Formula; Symmetry; Theory; E_form [eV/atom]
Mg2O2(BO3); Cmcm; ML-HSE06; -2.11
Fe₂Tc₂Sn₃Mo₂; P4₂/mnm; ML-r2SCAN; 0.13